Estimates from a network trained on simulations for real and hypothetical materials.

We ran ML-HSE06 on I_Te in Ba2CaTe3 (space group P-3m1, no. 164) (remark: further charges may be stable) and found that its (0/1+) donor level above the valence band is 2.16 eV.

When Ga_i in orthorhombic AgGaS2 is calculated with ML-HSE06 (remark: further charges may be stable), the (0/1+) donor level above the valence band is 2.34 eV.

We ran ML-r²SCAN with HSE06 band edges on Tb_i in Tb2Te3 (space group Pnma, no. 62) (remark: further charges may be stable; 4f levels left out) and found that its (0/1+) donor level above the valence band is 0.53 eV.

When W_Nb in double perovskite Sr2InNbO6 (space group P21/c, no. 14) is calculated with ML-r²SCAN with HSE06 band edges (remark: further charges may be stable), the (0/1+) donor level above the valence band is 4.10 eV.

We ran ML-HSE06 on Ge_i in GeSi2 (space group Cmcm, no. 63) (remark: further charges may be stable) and found that its (0/1+) donor level above the valence band is 0.52 eV.

We ran ML-r²SCAN with HSE06 band edges on Tb_Gd in GdCu3O3 (space group Pnna, no. 52) (remark: further charges may be stable; 4f levels left out) and found that its (0/1+) donor level above the valence band is 0.22 eV.

We ran ML-DD-RSH-CAM on Pm_Zn in ordered Cd0.75Zn0.25Te (space group P-43m, no. 215) (remark: further charges may be stable; 4f levels left out) and found that its (0/1+) donor level above the valence band is 2.02 eV.

When S_Ge in GeO2 (space group P42/mnm, no. 136) is calculated with ML-DD-RSH-CAM (remark: further charges may be stable), the (0/1+) donor level above the valence band is 3.38 eV.

When Mn_Ca in CaSi2O5 (space group P-1, no. 2) is calculated with ML-DD-RSH-CAM (remark: further charges may be stable), the (0/1+) donor level above the valence band is 2.39 eV.

We ran ML-r²SCAN+rVV10 with HSE06 band edges on V_O in HoOBr (space group P4/nmm, no. 129) (remark: further charges may be stable; 4f levels left out) and found that its (0/1+) donor level above the valence band is 3.62 eV.

We ran ML-HSE06 on S_P in Sr3P4 (space group Fdd2, no. 43) (remark: further charges may be stable) and found that its (0/1+) donor level above the valence band is 0.59 eV.

We ran ML-DD-RSH-CAM on As vacancy in ZnIn2SiAs4 (space group I-42m) (remark: further charges may be stable) and found that its (0/1+) donor level above the valence band is 0.81 eV.

We ran ML-HSE06 on W_Nb in Ba2Nb2O7 (space group Cmc21, no. 36) (remark: further charges may be stable) and found that its (0/1+) donor level above the valence band is 3.74 eV.

When I_Te in InGeTe3 (space group P-31m, no. 162) is calculated with ML-HSE06 (remark: further charges may be stable), the (0/1+) donor level above the valence band is 0.99 eV.

We ran ML-r²SCAN+rVV10 with HSE06 band edges on Er on Ba's site in Ba2BiInSe5 (space group Cmc21) (remark: further charges may be stable; 4f levels left out) and found that its (0/1+) donor level above the valence band is 1.79 eV.

When Li on Sr's site in Sr4RhTaO8 (space group Cmmm) is calculated with ML-DD-RSH-CAM (remark: further charges may be stable), the (0/1+) donor level above the valence band is 0.76 eV.

We ran ML-r²SCAN+rVV10 with HSE06 band edges on Se on Ge's site in MgGe2Se3 (space group Cc) (remark: further charges may be stable) and found that its (0/1+) donor level above the valence band is 0.17 eV.

When Se_O in Sr3WO6 (space group R-3, no. 148) is calculated with ML-HSE06 (remark: further charges may be stable), the (0/1+) donor level above the valence band is 1.69 eV.

We ran ML-HSE06 on Al_Be in Be2GeSiN4 (space group C2221, no. 20) (remark: further charges may be stable) and found that its (0/1+) donor level above the valence band is 4.88 eV.

When O_i in BeO (space group P63mc, no. 186) is calculated with ML-r²SCAN with HSE06 band edges (remark: further charges may be stable), the (0/1+) donor level above the valence band is 1.35 eV.

When Zr_Sb in SbSF (space group P4/nmm, no. 129) is calculated with ML-HSE06 (remark: further charges may be stable), the (0/1+) donor level above the valence band is 1.39 eV.

When Ge_As in As2SeS2 (space group P21/c, no. 14) is calculated with ML-r²SCAN+rVV10 with HSE06 band edges (remark: further charges may be stable), the (0/1+) donor level above the valence band is 0.38 eV.

When P_i in Ca3In2P4 (space group Pnnm, no. 58) is calculated with ML-r²SCAN+rVV10 with HSE06 band edges (remark: further charges may be stable), the (0/1+) donor level above the valence band is 0.48 eV.

We ran ML-r²SCAN+rVV10 with HSE06 band edges on V_Sc in ScInSe3 (space group R3c, no. 161) (remark: further charges may be stable) and found that its (0/1+) donor level above the valence band is 0.59 eV.